Machine-learning estimates for known or invented materials:

[ML-r2SCAN] tetragonal Sc3HgC in I4/mcm, #140: second-order elastic constant C33 = 193 GPa
[ML-r2SCAN] monoclinic Zr3Au4Zn2 in C2/m, #12: second-order elastic constant C33 = 200 GPa
[ML-r2SCAN] monoclinic CuAg8Ga2 in C2/m, #12: second-order elastic constant C33 = 146 GPa
[ML-r2SCAN] tetragonal Hf5Nb2Ga in I4/mmm, #139: second-order elastic constant C33 = 163 GPa